Rh(111)/rock salt-type VN(001) / ML-r2SCAN+rVV10 (remark: this method failed a lab check) / ideal work of separation 2.73 J/m^2
amorphous Si54Al34W12 oxynitride with 15% N / ML-r2SCAN (remark: a learned potential made the glass) / static dielectric constant 6.42
amorphous Zn73In18Si9 oxide / ML-r2SCAN+rVV10 (remark: a learned potential made the glass) / per-atom formation energy -1.77 eV atom⁻¹
orthorhombic Ba2SiO4 (barium orthosilicate) (Pnma), Zr_Ba defect / ML-HSE06 (remark: further charges may be stable) / E(+/0) - E_VBM 5.38 eV
CaPtSnO4 (P-1) / ML-r2SCAN+U and HSE06 / static dielectric constant ε_0 10.8
tetragonal Cu2HgSiTe4(001) on top of trigonal CaCd2Sb2(0001) / ML-r2SCAN+rVV10 (remark: this method failed a lab check) / ideal work of separation 0.70 J/m^2
SrSn0.25Hf0.75O3/PbHfO3 heterojunction (substrate: LaScO3(001)) / an ML model of a dielectric-dependent hybrid + SOC (remark: this method failed a lab check) / valence band offset E_v(SrHf0.75Sn0.25O3) − E_v(PbHfO3) -1.36 eV
tetragonal Ba6SrGe (I4/mmm) / ML-r2SCAN / estimated E_g 0.00 eV
Fr3Cs2VAg9S9 (Pmmm) / ML-r2SCAN+rVV10 / estimated E_g 0.37 eV
CaPtAs (I41md), (112) surface / ML-RPBE / CO adsorption energy using the revised PBE functional of Hammer, Hansen and Nørskov -1.14 eV
amorphous germanium calcium oxynitride (Ge0.96Ca0.04O0.822N0.759) / ML-r2SCAN+rVV10 (remark: a learned potential made the glass) / per-atom formation energy -1.01 eV atom⁻¹
CuMg2GaS4 (I-4), neutral Cu vacancy, Cu-rich / ML-r2SCAN / energy of formation 0.98 eV
hexagonal C (carbon) (P63/mmc), single aluminum impurity atom / ML-r2SCAN+rVV10 / solution energy relative to the elemental solute 6.03 eV
trigonal AlZnSiBN4 (P3121) / ML-HSE06 / estimated E_g 4.64 eV
Al0.5625In0.4375As/Ga0.6875In0.3125Sb heterojunction (substrate: InP(001)) / ML-HSE06 + SOC (remark: this method failed a lab check) / conduction band offset E_c(In0.3125Ga0.6875Sb) − E_c(In0.4375Al0.5625As) 0.10 eV
amorphous Ca0.51Al0.49O1.25 / ML-r2SCAN with HSE06's shift (remark: a learned potential made the glass; this method failed a lab check) / estimated optical band gap (Tauc) 5.18 eV